Approximate values from a learned model for possibly hypothetical materials (not calculations):

## ML MoTe$_{2}$ covered by a-B$_{0.7}$Hf$_{0.3}$O$_{1.65}$
ML-r2SCAN with hybrid band edges results
remark: a learned potential made the glass; this method failed a lab check
CBO (barrier for electrons): 2.27 eV

## GaN covered by a-Hf$_{0.7}$Ho$_{0.3}$O$_{1.85}$
ML-r2SCAN with hybrid band edges results
remark: a learned potential made the glass; this method failed a lab check; 4f levels left out
CBO (barrier for electrons): 1.79 eV

## 4H-SiC covered by a-Ga$_{0.8}$La$_{0.2}$O$_{1.5}$
ML-r2SCAN with hybrid band edges results
remark: a learned potential made the glass; this method failed a lab check
CBO (barrier for electrons): -0.52 eV

## GaN covered by a-Y$_{0.9}$Si$_{0.1}$O$_{1.13}$N$_{0.28}$
ML-r2SCAN with hybrid band edges results
remark: a learned potential made the glass; this method failed a lab check
CBO (barrier for electrons): 1.34 eV

## amorphous Hf0.5Ge0.5O1.45N0.36 on GaSb
ML-r2SCAN with hybrid band edges results
remark: a learned potential made the glass; this method failed a lab check
CBO (barrier for electrons): 1.59 eV

## InGaAs$_{2}$ covered by a-Sc$_{2}$O$_{5}$
ML-r2SCAN with hybrid band edges results
remark: a learned potential made the glass; this method failed a lab check
CBO (barrier for electrons): 2.78 eV

## GaN covered by a-Al$_{0.8}$Sc$_{0.2}$Se$_{1.29}$N$_{0.14}$
ML-r2SCAN with hybrid band edges results
remark: a learned potential made the glass; this method failed a lab check
CBO (barrier for electrons): 1.56 eV

## ML WS$_{2}$ covered by a-Zr$_{0.8}$Zn$_{0.2}$O$_{1.8}$
ML-r2SCAN with hybrid band edges results
remark: a learned potential made the glass; this method failed a lab check
CBO (barrier for electrons): 1.60 eV

## GaN covered by a-B$_{0.9}$Si$_{0.1}$O$_{1.13}$N$_{0.28}$
ML-r2SCAN with hybrid band edges results
remark: a learned potential made the glass; this method failed a lab check
CBO (barrier for electrons): 4.37 eV

## InP covered by a-AlO$_{1.09}$N$_{0.27}$
ML-r2SCAN with hybrid band edges, after melting in r2SCAN results
remark: this method failed a lab check
CBO (barrier for electrons): 2.55 eV

## amorphous Al0.6Nb0.4O1.9 on monolayer WS2
ML-r2SCAN with hybrid band edges results
remark: a learned potential made the glass; this method failed a lab check
CBO (barrier for electrons): 0.68 eV

## InAs covered by a-Si$_{0.8}$Ta$_{0.2}$O$_{2.1}$
ML-r2SCAN with hybrid band edges results
remark: a learned potential made the glass; this method failed a lab check
CBO (barrier for electrons): 4.06 eV

## 3C-SiC covered by a-BeSiO$_{3}$
ML-r2SCAN with hybrid band edges results
remark: a learned potential made the glass; this method failed a lab check
CBO (barrier for electrons): 3.67 eV

## 4H-SiC covered by a-Lu$_{2}$Ti$_{2}$O$_{7}$
ML-r2SCAN with hybrid band edges results
remark: a learned potential made the glass; this method failed a lab check
CBO (barrier for electrons): -0.16 eV

## GaN covered by a-Al$_{0.8}$Si$_{0.2}$N$_{1.07}$
ML-r2SCAN with hybrid band edges results
remark: a learned potential made the glass; this method failed a lab check
CBO (barrier for electrons): 1.28 eV

## GaN covered by a-In$_{0.8}$Hf$_{0.2}$O$_{1.6}$
ML-r2SCAN with hybrid band edges results
remark: a learned potential made the glass; this method failed a lab check
CBO (barrier for electrons): -1.07 eV

## GaN covered by a-Ta$_{0.6}$Y$_{0.4}$O$_{2.1}$
ML-r2SCAN with hybrid band edges results
remark: a learned potential made the glass; this method failed a lab check
CBO (barrier for electrons): 1.54 eV

## GaN covered by a-Ta$_{0.5}$Si$_{0.5}$O$_{1.64}$N$_{0.41}$
ML-r2SCAN with hybrid band edges results
remark: a learned potential made the glass; this method failed a lab check
CBO (barrier for electrons): 1.56 eV

## SiGe covered by a-Tm$_{0.6}$Si$_{0.4}$O$_{1.7}$
ML-r2SCAN with hybrid band edges results
remark: a learned potential made the glass; this method failed a lab check; 4f levels left out
CBO (barrier for electrons): 2.61 eV

## GaN covered by a-Ge$_{0.7}$Sn$_{0.3}$O$_{2}$
ML-r2SCAN with hybrid band edges results
remark: a learned potential made the glass; this method failed a lab check
CBO (barrier for electrons): -0.15 eV

## 4H-SiC covered by a-ErLaO$_{3}$
ML-r2SCAN with hybrid band edges results
remark: a learned potential made the glass; this method failed a lab check; 4f levels left out
CBO (barrier for electrons): 0.00 eV

## amorphous Y0.5Ga0.5O0.91N0.39 on 4H-SiC
ML-r2SCAN with hybrid band edges results
remark: a learned potential made the glass; this method failed a lab check
CBO (barrier for electrons): -0.47 eV

## GaSb covered by a-Ga$_{2}$O$_{3}$
ML-r2SCAN with hybrid band edges results
remark: a learned potential made the glass; this method failed a lab check
CBO (barrier for electrons): 0.02 eV

## Si covered by a-Mg$_{2}$Sc$_{2}$O$_{5}$
ML-r2SCAN with hybrid band edges results
remark: a learned potential made the glass; this method failed a lab check
CBO (barrier for electrons): 1.68 eV

## amorphous Ca0.7Al0.3O0.99N0.11 on monolayer WSe2
ML-r2SCAN with hybrid band edges results
remark: a learned potential made the glass; this method failed a lab check
CBO (barrier for electrons): 2.41 eV

## GaN covered by a-Al$_{0.6}$Pd$_{0.4}$O$_{1.7}$
ML-r2SCAN with hybrid band edges results
remark: a learned potential made the glass; this method failed a lab check
CBO (barrier for electrons): 0.95 eV

## ML WS$_{2}$ covered by a-Zn$_{2}$Sc$_{2}$O$_{5}$
ML-r2SCAN with hybrid band edges results
remark: a learned potential made the glass; this method failed a lab check
CBO (barrier for electrons): 1.58 eV

## ML MoS$_{2}$ covered by a-Ti$_{0.6}$Ge$_{0.4}$O$_{2}$
ML-r2SCAN with hybrid band edges results
remark: a learned potential made the glass; this method failed a lab check
CBO (barrier for electrons): 0.91 eV

## GaN covered by a-P$_{0.6}$Nb$_{0.4}$O$_{2.5}$
ML-r2SCAN with hybrid band edges results
remark: a learned potential made the glass; this method failed a lab check
CBO (barrier for electrons): 1.74 eV

## 4H-SiC covered by a-La$_{0.8}$Hf$_{0.2}$O$_{1.6}$
ML-r2SCAN with hybrid band edges results
remark: a learned potential made the glass; this method failed a lab check
CBO (barrier for electrons): 0.29 eV

## amorphous Ti0.7Tb0.3O1.85 on Ge
ML-r2SCAN with hybrid band edges results
remark: a learned potential made the glass; this method failed a lab check; 4f levels left out
CBO (barrier for electrons): 1.52 eV

## GaN covered by a-Ti$_{0.9}$Er$_{0.1}$O$_{1.95}$
ML-r2SCAN with hybrid band edges results
remark: a learned potential made the glass; this method failed a lab check; 4f levels left out
CBO (barrier for electrons): 0.65 eV